However they are worded, all statements below give machine-learned estimates of the named method's results, not calculations or measurements. Some random noise has been added.

Result for an interstitial Mn atom at the buried interface of YGa2-covered Si(111) (remark: an idealized interface), ML-predicted r2SCAN level, interface segregation energy: -1.8 eV.
In this work, the work of separation (relaxed separated slabs minus the joined interface, per unit area, with the impurity on its preferred side) for W(110)/CaZrO3(001) (orthorhombic perovskite structure) with 10.9 atoms/nm² of H between film and substrate (remark: this method failed a lab check: a work of adhesion's change between two substrates) at the ML-predicted r2SCAN+rVV10 level is about 1.23 J/m2.
Based on ML-predicted r2SCAN, the relaxed work of separation (impurity left on the energetically preferred surface) for the Rh(111)/KBr(001) (rock salt structure) interface with N at a coverage of 0.25 ML (remark: not checked against measurements) is estimated at 0.3 J/m².
Based on ML-predicted r2SCAN, the segregation energy (negative when the best interface site is more stable than a site inside the semiconductor) for amorphous Ta0.7Ga0.3O2.2 on Si(001) with the Bi-on-Si substitution at the interface (remark: an idealized interface; a learned potential made the glass) is estimated at -0.76 eV.
For the Se-on-Si substitution at an interface site in the Au5Sn/SiGe(110) stack (remark: an idealized interface), ML-predicted r2SCAN gives the segregation energy (negative when the best interface site is more stable than a site inside the semiconductor) as about -2.4 eV.
Question: For one H atom in an interstitial position held at a monovacancy with four Se substituted in its first shell in silicon, what is the trapping energy (energy released when the neutral cluster binds one more neutral interstitial) in ML-predicted HSE06? Answer: about 1.33 eV.
Estimated segregation energy for the Ir2Si/Si(110) interface with the F interstitial (remark: an idealized interface) (ML-predicted r2SCAN): -0.36 eV.
Note on an interface between PtGe and Si(001) containing Te at a site normally held by Si (remark: an idealized interface): segregation energy per atom (most stable interface position minus a position inside the semiconductor) with ML-predicted r2SCAN is -1.5 eV.
Applied to a single Co interstitial and substitutional Be on the Ge site side by side in Ge (Fd-3m), ML-predicted HSE06 gives the binding energy (cost of moving the two defects far apart, all species neutral) as 1.03 eV.
Going by ML-predicted r2SCAN, the bulk-to-interface segregation energy for Te on the Si sublattice at the HfSi (FeB type)/SiGe(110) interface (remark: an idealized interface) should be about -2.1 eV.
Entry for a complex of one vacancy and three Mg on adjoining lattice sites in germanium with an interstitial Na atom attached: ML-predicted HSE06 trap binding energy (last interstitial only, all species neutral, positive if trapped) = 1.4 eV.
The ML-predicted HSE06 functional places the binding energy (drop in energy from two distant neutral defects to one neutral pair) for a complex of interstitial Ti and interstitial Hf at nearest-neighbour separation in hexagonal La2O3 at 0.2 eV.
